Rough figures, taken from calculations and perturbed at random.

The entry for the junction between In0.25Al0.75P and Al0.375Ga0.625As0.75P0.25 grown on GaAs(001) records the approximate HSE06 with spin–orbit coupling conduction band offset E_c(Al0.375Ga0.625As0.75P0.25) − E_c(In0.25Al0.75P) as 0.37 eV.
The conduction band offset E_c(GaSb) − E_c(In0.0625Al0.625Ga0.3125Sb) that approximate HSE06 with spin–orbit coupling assigns to the junction between In0.0625Al0.625Ga0.3125Sb and GaSb grown on GaSb(001) is about -0.5 eV.
Question: For MgS/Zn0.125Mg0.875S on GaAs(110), what is the conduction band offset E_c(Zn0.125Mg0.875S) − E_c(MgS) in approximate HSE06 with spin–orbit coupling? Answer: 0.00 eV.
The conduction band offset E_c(In0.1875Al0.375Ga0.4375As) − E_c(GaAs) for GaAs/In0.1875Al0.375Ga0.4375As on GaAs(001), according to approximate HSE06 with spin–orbit coupling, is about 0.09 eV.
The approximate HSE06 with spin–orbit coupling value of the conduction band offset E_c(In0.125Al0.875As) − E_c(In0.625Al0.375P) for the junction between In0.625Al0.375P and In0.125Al0.875As grown on GaAs(001) is about -0.21 eV.
The approximate HSE06 with spin–orbit coupling prediction for the conduction band offset E_c(Al0.25Ga0.75Sb) − E_c(In0.0625Ga0.9375Sb) of the junction between In0.0625Ga0.9375Sb and Al0.25Ga0.75Sb grown on GaSb(001) is 0.36 eV.
What does approximate dielectric-dependent hybrid with spin–orbit coupling give for the conduction band offset E_c(Ba0.5Pb0.5ZrO3) − E_c(BiLuO3) of the junction between BiLuO3 and Ba0.5Pb0.5ZrO3 grown on Ba0.5Pb0.5ZrO3(001) (remark: this method failed a lab check: barrier for electrons)? about 0.64 eV.
Evaluating the conduction band offset E_c(Al0.375Ga0.625As) − E_c(AlAs) for the junction between AlAs and Al0.375Ga0.625As grown on GaAs(001) with approximate HSE06 with spin–orbit coupling gives 0.3 eV.
The approximate HSE06 with spin–orbit coupling value of the conduction band offset E_c(Ge) − E_c(Si0.4375Ge0.46875Sn0.09375) for the junction between Si0.4375Ge0.46875Sn0.09375 and Ge grown on Ge(001) is 0.1 eV.
The value we adopt for the approximate dielectric-dependent hybrid with spin–orbit coupling conduction band offset E_c(β-Al0.75Ga1.25O3) − E_c(β-AlGaO3) of the junction between β-AlGaO3 and β-Al0.75Ga1.25O3 grown on β-AlGaO3(001) is about -0.30 eV.
For reference, the approximate HSE06 with spin–orbit coupling conduction band offset E_c(ZnO) − E_c(Mg0.25Zn0.75O) for the junction between Mg0.25Zn0.75O and ZnO grown on In0.3125Ga0.6875N(0001) is -0.30 eV.
Note on GaAs/In0.8125Al0.1875P on GaAs(001): conduction band offset E_c(In0.8125Al0.1875P) − E_c(GaAs) with approximate HSE06 with spin–orbit coupling is about -0.1 eV.
Our approximate HSE06 with spin–orbit coupling estimate of the conduction band offset E_c(In0.125Ga0.875N) − E_c(GaN) for GaN/In0.125Ga0.875N on In0.125Ga0.875N(0001) is -0.3 eV.
